# Surrogate-model predictions for materials that may not exist (not first-principles results)

ML-r²SCAN run on B4Cr3 [#71] finished: mean linear CTE at 300 K = 6.2 ×10⁻⁶ K⁻¹
ML-r²SCAN with HSE06 band edges run on TlGaGeS3 [P21/m], S on Ga's site (remark: further charges may be stable) finished: acceptor level (0/−) above Ev = 0.07 eV
ML-r²SCAN+rVV10 run on Ta3Ti2 [#166] finished: bulk elastic modulus = 158 GPa
ML-r²SCAN+rVV10 run on Br4I3Nb3O [#156] finished: CBM effective mass = 2.8 m_e
ML-r²SCANh run on Al2BO30P9Pd2 [#1] finished: predicted bandgap = 2.53 eV
ML-r²SCAN, averaged at 300 K, over all directions run on HfN4Zn4 [#82] finished: direction-averaged hole mass = 1.64 m_e
ML-r²SCAN+rVV10 run on CoO3STiZn [#129] finished: predicted bandgap = 0.80 eV
ML-r²SCAN with HSE06 band edges run on elemental silicon [#63], substitutional N atom (N_Si) (remark: further charges may be stable) finished: acceptor level (0/−) above Ev = 0.68 eV
an ML model of the study of a defect (r²SCAN, against HSE06's band edges) run on Nb3O24Sc11 [#1], Cl atom occupying an O lattice site (Cl_O) (remark: further charges may be stable) finished: ΔEf of the defect at midgap under optimal growth conditions for its formation = 0.87 eV
an ML model of the study of a defect (r²SCAN, against HSE06's band edges) run on GaInN2 [#122], interstitial Na (Na_i) (remark: further charges may be stable) finished: ΔEf of the defect at midgap under optimal growth conditions for its formation = 2.08 eV
ML-r²SCAN with HSE06's shift run on amorphous Hf72Ga18Ba10 oxide (remark: a learned potential made the glass; this method failed a lab check) finished: predicted Tauc bandgap Eg = 5.36 eV
ML-r²SCAN run on AgGaSTe (31-1) [#9], from the bulk band edges finished: ionization potential = 5.48 eV
ML-r²SCAN+D4 run on NaMnHfS4 [Cm] finished: predicted bandgap = 0.07 eV
ML-r²SCAN run on Ir2Nb (103) [#139] finished: E_vac − EF = 4.84 eV
ML-r²SCAN run on BaGaPt2 [#194] finished: bulk elastic modulus = 78 GPa
an ML model of a learned potential run on a-TaAlLaSiOx (Ta:Al:La:Si = 54:23:18:5) finished: mass density ρm = 6.09 g/cm³
ML-r²SCAN+rVV10 with HSE06 band edges run on LaInO3(110) covered by Li3NbO4(100) finished: VBO (Li3NbO4 − LaInO3) = -0.54 eV
ML-r²SCAN run on a-Si-Zr-O-N (cation ratio Si:Zr = 66:34, N/(N+O) = 0.5) (remark: a learned potential made the glass) finished: static dielectric constant ε0 = 12.4
ML-HSE06+SOC run on InAs/AlGaP (75% Al) heterostructure on AlP(001) (remark: this method failed a lab check) finished: VBO (InAs − Al0.75Ga0.25P) = 1.41 eV
ML-r²SCAN run on ThReCo [Imma], (101) surface finished: E_vac − EF = 2.68 eV
ML-r²SCAN+rVV10 run on As7Ce3Mg4Sb4 [#17] finished: plasma energy ħω_p = 1.90 eV
ML-r²SCAN+rVV10 run on GaLa3O6 (310) [#36] finished: specific surface energy = 1.14 J m-2
ML-r²SCAN+rVV10 with HSE06 band edges run on ZnAl2S4(100) covered by TbNiSb(110) (remark: 4f levels left out) finished: VBO (TbNiSb − ZnAl2S4) = 2.24 eV
ML-r²SCAN run on O7S3Si2Tb4 [#141] finished: CBM effective mass = 1.65 m_e
ML-HSE run on B6Ba8CaN12 [#221] finished: predicted bandgap = 3.19 eV
ML-r²SCAN run on Na2O6P2 [#3] finished: effective hole mass = 12.1 m_e
ML-r²SCAN run on B2Ba2DyPd4PrSr2 [#12] finished: modulus of rigidity = 10.6 GPa
ML-r²SCAN+rVV10 with HSE06 band edges run on TlCuZn2As2S6 [I-42m], Al on Zn's site (remark: further charges may be stable) finished: donor level (+/0) above Ev = 1.53 eV
ML-r²SCAN run on Hf2Rh2Sc [#63], paired Rh-on-Hf and Hf-on-Rh antisites, charge: 0 finished: site-exchange energy for two neighboring atoms = 2.14 eV
ML-r²SCAN+rVV10 with HSE06 band edges run on VNi3(001) on KCl(100) (remark: this method failed a lab check) finished: Schottky barrier Φn = 1.27 eV
ML-r²SCAN+U on a learned potential's paths run on BiMnO4 [Cmcm], Bi migration by the interstitial mechanism, charge: 2, path: the easiest finished: Em = 0.78 eV
ML-GGA-PBEsol run on TlAgBiO3 [P63/mmc] finished: predicted bandgap = 0.00 eV